Estimated by a model fitted to DFT

formula & case & theory & remark & result \\
\hline
α-quartz SiO2 & one Li atom in an interstitial position adjacent to a single Zn atom replacing Si & estimated HSE06 & shallow levels aren't counted & E(+1/0) − E_VBM 0.68 eV \\
crystalline InGaZnO4, with Ga and Zn ordered in rows & Hf on In's site next to interstitial Fe & ML-predicted HSE06 & shallow levels aren't counted & +4/+3 level, VBM-referenced 0.37 eV \\